Surrogate-model predictions

With estimated r²SCAN+rVV10, we obtain for RhTe (10-10) on top of Sr2SnS4 (010) (remark: this method failed a lab check: work of separation) an interfacial work of separation of 0.58 J m-2.
Calculations on MoN (11-20) on top of tetragonal MoO2 (100) with estimated r²SCAN+rVV10 yield an interfacial work of separation of 2.67 J m-2.
Calculations on Rh(111) on PdSi(011) (MnP structure) with estimated r²SCAN+rVV10 (remark: this method has passed no lab check, and failed one on pairs that react) yield an interfacial work of separation of 3.92 J m-2.
With estimated r²SCAN+rVV10, we obtain for Al (110) on top of CaMg2As2 (10-11) (remark: this method failed a lab check: work of separation) an interfacial work of separation of 0.88 J m-2.
Calculations on FeP2 (010) on top of Ba3SiO5 (110) with estimated r²SCAN+rVV10 yield an interfacial work of separation of 1.25 J m-2.
With estimated r²SCAN+rVV10, we obtain for Co (0001) deposited on Al2SiO5 (101) (andalusite structure) (remark: this method failed a lab check: a work of adhesion's change between two substrates) an interfacial work of separation of 0.98 J m-2.
Calculations on Fd-3m MgCu2(110) on Pnma Sb2Se3(100) with estimated r²SCAN+rVV10 (remark: this method failed a lab check: work of separation) yield an interfacial work of separation of 1.35 J m-2.
Calculations on Ta2Ni (110) on top of CaPdF6 (01-12) with estimated r²SCAN+rVV10 (remark: this method failed a lab check: work of separation) yield an interfacial work of separation of 6.27 J m-2.